Estimated by a model fitted to DFT

When cubic TiC(100) with a C15 NdMg₂(111) overlayer is calculated with ML-predicted r2SCAN+rVV10, the work of separation is 2.19 J/m².